Estimates for ideal, clean interfaces

Crystal, Method, Remark, Work of separation [J/m²]
Mo(110) on Al-terminated V₂AlC(0001), ML-estimated r2SCAN+rVV10, "this method has passed no lab check, and failed one on pairs that react", 4.54
Yb(111) covered by Ti₅Se₄(100), ML-estimated r2SCAN+rVV10, -, 1.31
AlNbO₄(20-1) covered by CoSi₂(111), ML-estimated r2SCAN+rVV10, this method failed a lab check: work of separation, 0.69
cubic TaN(100) covered by Cs(110), ML-estimated r2SCAN+rVV10, -, 0.42
Pd₂Si(10-10) covered by ThIr₅(10-10), ML-estimated r2SCAN+rVV10, -, 3.83
Pm-3n Nb3Au(100) on P63/mmc Lu(10-10), ML-estimated r2SCAN+rVV10, -, 3.73
Fm-3m Co2FeAl(110) on Pm-3m Ti3AlC(100), ML-estimated r2SCAN+rVV10, -, 3.85
cubic GaN(110) covered by WTe₂(001), ML-estimated r2SCAN+rVV10, this method failed a lab check: work of separation, 0.45
P63/mmc Ru(10-10) on P42/mnm IrO2(110), ML-estimated r2SCAN+rVV10, -, 3.2
P2/c ScNbO4(110) on Pnma ScAlO3(100), ML-estimated r2SCAN+rVV10, -, 1.78
P63mc CdS(11-20) on P-3m1 La2O2S(0001), ML-estimated r2SCAN+rVV10, -, 0.48
Mg₃Nb₆O₁₁(10-10) covered by Pm(0001), ML-estimated r2SCAN+rVV10, this method failed a lab check: work of separation, 2.58
LaOBr(001) covered by KErS₂(10-14), ML-estimated r2SCAN+rVV10, -, 0.47
K₂Te(111) covered by TiSi₂(001) (Fddd), ML-estimated r2SCAN+rVV10, this method failed a lab check: work of separation, 0.38
LaSn₃(100) covered by Ta₂Ni(101), ML-estimated r2SCAN+rVV10, -, 3.2
LaSeF(10-12) covered by TiSi(001), ML-estimated r2SCAN+rVV10, this method failed a lab check: work of separation, 1.15
LiZnN(100) covered by V₃Sb(100), ML-estimated r2SCAN+rVV10, this method failed a lab check: work of separation, 2.92
Tl(0001) on MoC(10−11), ML-estimated r2SCAN+rVV10, "this method has passed no lab check, and failed one on pairs that react", 1.7
BaGeF₆(01-12) covered by YZn(110), ML-estimated r2SCAN+rVV10, this method failed a lab check: work of separation, 1.29
Ga₂AsP(001) [zincblende (100)] covered by Cd(0001), ML-estimated r2SCAN+rVV10, this method failed a lab check: work of separation, 1.09
Cu₂CdSiSe₄(010) covered by CaF₂(111), ML-estimated r2SCAN+rVV10, -, 0.33
Zn(0001) on rutile-structured GeO₂(100), ML-estimated r2SCAN+rVV10, this method failed a lab check: a work of adhesion's change between two substrates, 0.41
TmNiSb(110) covered by As₂Se₃(010), ML-estimated r2SCAN+rVV10, -, 1.26
Nb(100) covered by Dy(10-10), ML-estimated r2SCAN+rVV10, -, 2.85
cubic La(100) covered by Cs(110), ML-estimated r2SCAN+rVV10, -, 0.37
Bi₂Te₃(0001) covered by VH₂(111), ML-estimated r2SCAN+rVV10, this method failed a lab check: work of separation, 0.39
P63/mmc Cd(0001) on Pnma ZrGe(110), ML-estimated r2SCAN+rVV10, -, 1.51
TiN(100) covered by SrHg(100), ML-estimated r2SCAN+rVV10, -, 1.04
Mo₃B₂(100) covered by WN(10-10), ML-estimated r2SCAN+rVV10, -, 2.93
Ni(001) on KCl(001), ML-estimated r2SCAN+rVV10, this method failed a lab check: a work of adhesion's change between two substrates, 0.49
TiB(101) covered by TiGe₂(111), ML-estimated r2SCAN+rVV10, -, 3.68
ilmenite-type CaSnO₃(01-12) covered by CaCrO₄(100), ML-estimated r2SCAN+rVV10, -, 0.56